Compound, Symmetry, Case, Method, Remark, Result
orthorhombic caesium octahydrotriborate, "Cmcm, No. 63", -, ML-r²SCAN, -, rigidity modulus 5.4 GPa
tetragonal GdInO4, "I4_1/amd, No. 141", "neutral O vacancy defect, under oxygen-rich conditions", ML-r2SCAN+U, -, formation enthalpy 0.48 eV
(Y2O3)0.64(Sc2O3)0.29(Ta2O5)0.07 glass, -, -, ML-r2SCAN with HSE06's shift, a learned potential made the glass; this method failed a lab check, estimated E_g (Tauc) 5.21 eV
ZrSiSe/GeS monolayer, -, -, ML-r2SCAN+rVV10 with HSE06 band edges, this method failed a lab check, n-type Schottky barrier height 1.69 eV
triclinic AlZn3In3Ga2S12, "P-1, No. 2", "(010) slab, from the bulk band edges", ML-r²SCAN, -, valence band maximum below the vacuum level 6.69 eV
orthorhombic AgHg2AlSe4, "Pmn2_1, No. 31", -, ML-HSE06+D3, -, estimated bandgap 1.11 eV
triclinic barium hexafluoroantimonate, "P-1, No. 2", "S substituting for F, at the defect's most favorable μ limit", ML-r2SCAN+rVV10 with HSE06 band edges, further charges may be stable, formation energy (E_F = E_g/2) 1.79 eV
TiNiRu, Imma, (101) surface, ML-r²SCAN, -, E_vac − E_F 3.71 eV
orthorhombic Rb4ICl3, "Cmmm, No. 65", "Cl and I on each other's sites, charge: 0", ML-r2SCAN+rVV10, -, site-exchange energy for two neighboring atoms -0.14 eV
Ga(010) in contact with Ti-terminated Ti2AlC(0001) (211 MAX type), -, -, ML-r2SCAN+rVV10, this method failed a lab check, W_sep 3.71 J m-2
monoclinic CrSn(PO4)2, "P2_1/m, No. 11", -, ML-r2SCAN+U, -, estimated bandgap 0.71 eV
amorphous Ge37Nb36Hf27 oxide, -, -, ML-r2SCAN+rVV10, a learned potential made the glass, elastic modulus (E) 73 GPa
ScNiSi, P-6m2, (20-23) surface, ML-r²SCAN, -, surface energy γ 1.76 J m-2
monolayer ZrS2 on PdTe2, -, -, ML-r2SCAN+rVV10 with HSE06 band edges, this method failed a lab check, n-type Schottky barrier height 0.30 eV
rhombohedral Pd2IBrCl2, "R3m, No. 160", -, ML-HSE06, -, estimated bandgap 1.83 eV
Nb7Sn6SbC4, Cmcm, -, ML-optB86b-vdW, -, ΔE_f -0.36 eV per atom
amorphous Si50Ta36La10Hf4 oxide, -, -, ML-r²SCAN, a learned potential made the glass, total dielectric constant (electronic + ionic) 9.6
cubic ScPt(110)/orthorhombic Bi2Al4O9(010) interface, -, -, ML-r2SCAN+rVV10 with HSE06 band edges, this method failed a lab check, n-type Schottky barrier height 0.65 eV
In10Ga15Fe5Ir18Ru12, Immm, -, ML-r²SCAN, -, ΔE_f -0.28 eV per atom
orthorhombic Pd6Ru5Ir, "Immm, No. 71", -, ML-r²SCAN, -, compression modulus 249 GPa
monoclinic Mg2TaVO6, "P2_1/c, No. 14", -, ML-r2SCAN+U, without LO-TO splitting, ω_max(Γ) 816 cm^-1
tetragonal CdAs2(100) with a cubic La(111) overlayer, -, -, ML-r2SCAN+rVV10, this method failed a lab check, W_sep 2.42 J m-2
monoclinic Sr2CdO2I2, "P2_1/c, No. 14", (11-3) slab, ML-r2SCAN+rVV10, -, valence band maximum below the vacuum level 5.43 eV
monoclinic Ca3HfSn2Si3O15, "C2/c, No. 15", -, ML-PBE0, -, estimated bandgap 6.48 eV
trigonal Co3TiS5, "P-3m1, No. 164", (11-20) slab, ML-r²SCAN, -, surface energy γ 0.81 J m-2
orthorhombic BaCaMgSbAs, "Cmmm, No. 65", for T = 300 K, ML-r2SCAN+rVV10, -, isotopically pure lattice thermal conductivity 2.41 W m⁻¹ K⁻¹
CaCuRuO5, C2/c, -, ML-r2SCAN+U, -, Drude plasma energy ħΩ_p 1.13 eV
V6Fe3B3Ir3Ru2, Pmmn, -, ML-r²SCAN, -, estimated bandgap 0.00 eV
Fm-3m Pb(111) on C2/c Y2SiO5(20-1), -, -, ML-r2SCAN+rVV10, this method failed a lab check, W_sep 0.58 J m-2
orthorhombic U2IrPdGe4, "Amm2, No. 38", -, ML-r²SCAN, -, estimated bandgap 0.00 eV
tetragonal CuAlSnSe4, "I-4, No. 82", Ga substituting for Sn, ML-HSE06, further charges may be stable, (0/−1) thermodynamic transition level above the valence band edge 0.07 eV
Cu host with In solute at T = 900 K, -, -, ML-r²SCAN, -, segregation free energy at grain boundaries (ΔF_seg) -0.54 eV